ML estimates for known or invented materials (not calculations)

- Zr₃SrN (Cmcm): ML-DFT-r2SCAN Drude plasma frequency calculated with r2SCAN 2.57 eV
- V₉Zn₈Ag₃Au₈ (Cmmm): ML-DFT-r2SCAN free-carrier plasma frequency 2.94 eV
- Sr₂CuZn₄In₃ (P4̄m2): ML-DFT-r2SCAN free-carrier plasma frequency 5.24 eV
- Hf2Nb3P2 (C2/m): ML-DFT-r2SCAN free-carrier plasma frequency 3.38 eV
- YCu₂ (P3m1): ML-DFT-r2SCAN free-carrier plasma frequency 4.08 eV
- CaZnC₄ (P6/mmm): ML-DFT-r2SCAN free-carrier plasma frequency 5.20 eV
- Na2MnV2Se6 (C2/m): ML-DFT-r2SCAN free-carrier plasma frequency 0.74 eV
- Ir₂InBe₂ (Cmmm): ML-r²SCAN, from the Fermi surface average plasma frequency 5.71 eV
- ZrSc₇Si₂Se₃ (R3m): ML-DFT-r2SCAN free-carrier plasma frequency 1.84 eV
- LaGaSi₃SnRh₃ (P4/mmm): ML-DFT-r2SCAN free-carrier plasma frequency 4.26 eV
- ordered ScGa₂.₅Al₁.₅ (Ibam): ML-DFT-r2SCAN free-carrier plasma frequency 4.25 eV
- Co₈C₂N₃ (Pmm2): ML-DFT-r2SCAN free-carrier plasma frequency 1.96 eV
- MgCoGa2 (P21/c): ML-DFT-r2SCAN free-carrier plasma frequency 1.56 eV
- RhIn₃₁Sb₃₂ (Cm): ML-r²SCAN+rVV10 free-carrier plasma frequency 0.77 eV
- TiIr₄Au₄ (I4/mmm): ML-DFT-r2SCAN free-carrier plasma frequency 4.42 eV
- Au₅Ag₄Zn (P4/mmm): ML-DFT-r2SCAN free-carrier plasma frequency 8.02 eV
- CoMn2Pt9 (P-6c2): ML-DFT-r2SCAN free-carrier plasma frequency 4.52 eV
- La2GaAl7 (P-4m2): ML-DFT-r2SCAN free-carrier plasma frequency 4.47 eV
- Ba₅Ca₃La₂Al₃Zn₂Pd₅ (Pm): ML-r²SCAN+rVV10 free-carrier plasma frequency 2.00 eV
- Ga₃Ag₁₂Pd₄Au₂ (P1̄): ML-DFT-r2SCAN free-carrier plasma frequency 5.66 eV
- BaC₃F (P3̄m1): ML-r²SCAN, from the Fermi surface average plasma frequency 3.95 eV
- LaTi₉Fe₂Ni₁₂P₁₄ (I4/mmm): ML-DFT-r2SCAN free-carrier plasma frequency 1.77 eV
- Mn6Cr2Au2N3 (P3m1): ML-DFT-r2SCAN free-carrier plasma frequency 2.28 eV
- Mn₄AlZnNi₁₈ (P4/mnc): ML-DFT-r2SCAN free-carrier plasma frequency 4.82 eV
- InSn₂GeTe₄ (P2/m): ML-r²SCAN+rVV10 free-carrier plasma frequency 3.67 eV
- SrAu₂Bi₃ (C2/m): ML-r²SCAN+rVV10 free-carrier plasma frequency 3.44 eV
- In₃Hg₄BiSb₃ (Cm): ML-DFT-r2SCAN free-carrier plasma frequency 3.75 eV
- CaMgCo₁₀ (R32): ML-DFT-r2SCAN free-carrier plasma frequency 4.26 eV
- Sc6Hf2N (Fm-3m): ML-DFT-r2SCAN free-carrier plasma frequency 2.23 eV
- Ca₂WPt₄Li₃ (P4̄m2): ML-DFT-r2SCAN free-carrier plasma frequency 2.92 eV
- Y₂ZnP (P2₁/m): ML-DFT-r2SCAN free-carrier plasma frequency 2.81 eV
- Pd5Ir2Mn (Pbam): ML-DFT-r2SCAN free-carrier plasma frequency 3.75 eV